Neither calculated nor measured, every value below is a machine-learned model's estimate of what the named method would find. Some random noise has been added.

If you need the defect-pair binding energy (all species neutral, positive for attraction) for Mn occupying one Ge site as a nearest neighbour of the Ta interstitial in germanium, ML-HSE06 gives about 2.8 eV.
The ML-HSE06 number for the pair dissociation energy (energy needed to split the neutral pair into isolated neutral defects) of MoS2 (P63/mmc) containing substitutional Al on the Mo site and one Hf atom in place of a host Mo atom as nearest neighbours is 0.3 eV.
Based on ML-HSE06, the binding energy (drop in energy from two distant neutral defects to one neutral pair) for a pair of adjacent defects in α-Al2O3 comprising Pd on the Al sublattice and Fe on the Al sublattice is estimated at about 1.0 eV.
Next is one Mn atom in an interstitial position at the Si(001) face beneath a layer of amorphous Ga0.7La0.3O1.5 (remark: an idealized interface; a learned potential made the glass), where ML-r2SCAN puts the segregation energy (minimum dopant energy over interface sites minus its energy within the semiconductor) at about 0.23 eV.
Result for Ta at an interstitial site trapped by the dopant-decorated vacancy Sn2V in Si (remark: all defects neutral), ML-HSE06 level, incremental interstitial binding energy: 2.5 eV.
The ML-HSE06 number for the pair binding energy (energy of the isolated neutral defects minus that of the neutral pair) of the first-neighbour pair formed by a single Re atom replacing Ge and one Y atom in place of a host Si atom in SiGe is 1.9 eV.
[ML-HSE06] The binding energy (neutral pair relative to its separate neutral parts, positive if bound) for the nearest-neighbour pair of a single Fe interstitial and Ga occupying one Ge site in SiGe, ordered as zinc blende (the real alloy is random) is 1.1 eV.
We consider a pair of adjacent defects in germanium comprising a single B interstitial and Cl on the Ge sublattice, for which the ML-HSE06 neutral-state binding energy is 3.3 eV.
